- Rb2PdBr6 [Fm-3m]: ML-r2SCAN and r2SCAN+rVV10 electronic permittivity 4.96
- Ba9In4O9P4 [P-1, No. 2]: ML-HSE06 electronic permittivity 5.49